Learned estimates of DFT results for possibly hypothetical materials (not first-principles results).

When a dilute Ag impurity in Mg (magnesium) (Fm-3m, #225) is calculated with ML-r2SCAN, the solution energy relative to the elemental solute is -0.18 eV.

When a dilute P solute in Al (Fm-3m) is calculated with ML-r2SCAN, the solution energy relative to the elemental solute is 0.69 eV.

We ran ML-r2SCAN on a dilute Al impurity in beta-titanium and found that its solution energy relative to the elemental solute is -1.02 eV.

We ran ML-r2SCAN on a dilute Ir impurity in face-centered cubic palladium and found that its solution energy relative to the elemental solute is 0.46 eV.

We ran ML-r2SCAN on a dilute Ta impurity in bcc molybdenum and found that its solution energy relative to the elemental solute is -0.67 eV.

When a dilute Mo impurity in Hf (hafnium) (P63/mmc, #194) is calculated with ML-r2SCAN, the solution energy relative to the elemental solute is 1.16 eV.